1. Li<sub>4</sub>BeP<sub>2</sub> [R-3m, rhombohedral]: ML-r2SCAN+rVV10 m<sub>n</sub>* parallel to the (001) plane 0.45 m_0